Calculated results with some random noise added

When Co diffusing interstitially in ZnS (zinc sulfide) [F-43m, No. 216] (zinc-blende, q = +1, unpaired electrons: 2) is calculated with approximate DFT (r2SCAN), the migration energy (Em) for three-dimensional transport is 0.65 eV.
When Au migration by the interstitial mechanism in SiC [F-43m] (3C, charge +1) is calculated with approximate DFT (r2SCAN), the migration energy (Em) for three-dimensional transport is 1.88 eV.
We ran approximate hybrid DFT (HSE06) on vacancy-assisted diffusion of substitutional Sc on Ca sites in CaF2 (calcium fluoride) [Fm-3m, No. 225] (fluorite-type, q = -1) and found that its migration energy (Em) for three-dimensional transport is 1.91 eV.
We ran approximate hybrid DFT (HSE06) on Cl diffusing interstitially in BAs (boron arsenide) [F-43m, No. 216] (zinc-blende, q = +1) and found that its migration energy (Em) for three-dimensional transport is 1.76 eV.
We ran approximate DFT (r2SCAN) on Li diffusing interstitially in La2O3 (lanthanum oxide) [P-3m1, No. 164] (hexagonal, q = +1) (remark: The lowest form's or the saddle's largest moves, in the smaller cell and then in HSE06, add up to over 0.8 Å, so HSE06's value is less sure) and found that its migration energy barrier Em parallel to the (0 0 1) plane is 0.49 eV.
When Al diffusing interstitially in ZrO2 (zirconia) [P2_1/c, No. 14] (monoclinic, q = +3) is calculated with approximate hybrid DFT (HSE06), the migration energy barrier Em parallel to the (1 0 0) plane is 1.76 eV.
We ran approximate DFT (r2SCAN) on Pd diffusing interstitially in TiO2 (titanium dioxide) [P4_2/mnm, No. 136] (rutile, q = +2) and found that its [0 0 1] migration barrier is 1.47 eV.
We ran approximate DFT (r2SCAN) on Br diffusing interstitially in SnO (tin monoxide) [P4/nmm, No. 129] (tetragonal, q = -1) (remark: The lowest form's or the saddle's largest moves, in the smaller cell and then in HSE06, add up to over 0.8 Å, so HSE06's value is less sure) and found that its migration energy barrier Em parallel to the (0 0 1) plane is 0.23 eV.
When B diffusing interstitially in Y2O3 (yttrium oxide) [Ia-3, No. 206] (bixbyite, q = +3) is calculated with approximate hybrid DFT (HSE06), the migration energy (Em) for three-dimensional transport is 2.06 eV.
When vacancy-assisted diffusion of substitutional Mo on Ta sites in TaN (tantalum nitride) [P-6m2, No. 187] (WC-type) is calculated with approximate DFT (r2SCAN), the migration energy barrier Em parallel to the (0 0 1) plane is 3.36 eV.
When C migration by the vacancy mechanism in Ge [Fd-3m] (diamond-cubic, on Ge's site, paired with a vacancy of Ge, charge -2) is calculated with approximate DFT (r2SCAN), the migration energy (Em) for three-dimensional transport is 2.55 eV.
When Sb diffusing interstitially in MgO (magnesium oxide) (q = -1) is calculated with approximate hybrid DFT (HSE06), the migration energy (Em) for three-dimensional transport is 0.81 eV.
When H migration by the interstitial mechanism in BN [F-43m] (zinc-blende, charge +1) is calculated with approximate DFT (r2SCAN), the migration energy (Em) for three-dimensional transport is 0.41 eV.
When vanadium diffusing interstitially in SnO2 (tin dioxide) [P4_2/mnm, No. 136] (rutile, q = +4, unpaired electrons: 1) is calculated with approximate DFT (r2SCAN), the [0 0 1] migration barrier is 0.72 eV.
When S migration by the interstitial mechanism in AlAs [F-43m] (zinc-blende, charge -2) is calculated with approximate DFT (r2SCAN), the migration energy (Em) for three-dimensional transport is 1.21 eV.
We ran approximate DFT (r2SCAN) on Ni diffusing interstitially in GaP (gallium phosphide) (q = 0) and found that its migration energy (Em) for three-dimensional transport is 0.92 eV.
When In diffusing interstitially in ZrSiO4 (zirconium silicate) [I4_1/amd, No. 141] (zircon-type, q = +3) is calculated with approximate DFT (r2SCAN), the [0 0 1] migration barrier is 0.38 eV.
When vacancy-assisted diffusion of substitutional Zr on Ni sites in Ni (nickel) is calculated with approximate DFT (r2SCAN), the migration energy (Em) for three-dimensional transport is 1.47 eV.
We ran approximate DFT (r2SCAN) on vacancy-assisted diffusion of substitutional Mg on Rh sites in Rh (rhodium) and found that its migration energy (Em) for three-dimensional transport is 1.7 eV.
We ran approximate hybrid DFT (HSE06) on As migration by the interstitial mechanism in GaN [P63mc] (wurtzite, charge +3) and found that its migration energy barrier Em parallel to the (0 0 1) plane is 1.34 eV.
We ran approximate hybrid DFT (HSE06) on As migration by the vacancy mechanism in InP [F-43m] (zinc-blende, on P's site, paired with a vacancy of P, charge -1) and found that its migration energy (Em) for three-dimensional transport is 1.95 eV.
When W diffusing interstitially in LaAlO3 (lanthanum aluminate) [R-3c, No. 167] (rhombohedral, q = +2, unpaired electrons: 2) is calculated with approximate DFT (r2SCAN) (remark: If the spin changes on the way, to 0 unpaired electrons, the barrier in r2SCAN could be as low as 1.05 eV, or lower if opposite spins part; If the spin changes on the way, to 0 unpaired electrons, the barrier in HSE06 could be as low as 1.02 eV, or lower if opposite spins part), the [1 2 -1] migration barrier is 1.66 eV.
When Co diffusing interstitially in Ga2O3 (gallium oxide) [C2/m, No. 12] (β-phase, q = +3) is calculated with approximate DFT (r2SCAN) (remark: r2SCAN's barrier changed by -0.31 eV from the smaller supercell to the larger, so it may not be converged in the cell's size; At the highest saddle the closed shell isn't the lowest electronic state; If the spin changes on the way, to 4 unpaired electrons, the barrier in r2SCAN in the smaller cell could be as low as 1.05 eV; In r2SCAN, in the smaller cell, this record's own spin lies at only 0.96 eV at the highest saddle of the path with 4 unpaired electrons; If the spin changes on the way, to 2 unpaired electrons, the barrier in r2SCAN could be as low as 0.83 eV; If the spin changes on the way, to 2 unpaired electrons, the barrier in HSE06 could be as low as 0.78 eV; In r2SCAN, in the smaller cell, this record's own spin lies at only 0.80 eV at the highest saddle of the path with 2 unpaired electrons), the [0 1 0] migration barrier is 1.94 eV.
We ran approximate DFT (r2SCAN) on Co migration by the interstitial mechanism in SrTiO3 [I4/mcm] (tetragonal, charge +3, unpaired electrons: 2) (remark: If the spin changes on the way, to 4 unpaired electrons, the barrier in HSE06 could be as low as 1.76 eV) and found that its migration energy (Em) for three-dimensional transport is 2.12 eV.